These calculated values have been blurred a little, so none is exact

Crystal  Space group  System  Theory  Remark  Result
4H-SiC  P63mc  Be on Si's site next to Ge on Si's site  approximate DFT-HSE06  -  binding energy Eb for EF at the CBM (> 0 is attractive) -0.35 eV
hexagonal La2O3  P-3m1  interstitial H next to interstitial O  approximate DFT-HSE06  -  binding energy Eb for (H_i-O_i)^{-} from H_i^{+} + O_i^{2-} (> 0 is attractive) 0.73 eV
WSe2  P6_3/mmc  manganese interstitial migration, bulk 2H, 2+ charge state, unpaired electrons: 5  approximate DFT-r2SCAN  -  Em in the (0 0 1) plane 0.8 eV
zinc-blende SiGe  F-43m  arsenic substitutional on silicon complexed with a phosphorus substitutional on germanium (As_Si–P_Ge), atomically ordered alloy  approximate DFT-HSE06  As_Si–P_Ge can rearrange into a lower defect  binding energy Eb for EF at midgap (> 0 is attractive) -0.82 eV
Si  -  platinum substitutional complexed with fluorine at an interstitial site (Pt_Si–F_i)  approximate DFT-HSE06  -  binding energy Eb for (Pt_Si-F_i)^{-} from Pt_Si^{0} + F_i^{-} (> 0 is attractive) 1.28 eV
ferroelectric orthorhombic HfO2  -  silicon substitutional on hafnium complexed with an oxygen vacancy (Si_Hf–V_O)  approximate DFT-HSE06  -  double donor level (2+/+) above Ev 4.32 eV
sapphire (Al2O3)  -  carbon substitutional on aluminum complexed with a nitrogen substitutional on oxygen (C_Al–N_O)  approximate DFT-HSE06  -  triple acceptor level (2-/3-) above Ev 6.68 eV
ZnO  -  sulfur substitutional on oxygen complexed with a sulfur substitutional on oxygen (S_O–S_O)  approximate DFT-HSE06  -  binding energy Eb for EF at the CBM (> 0 is attractive) -0.34 eV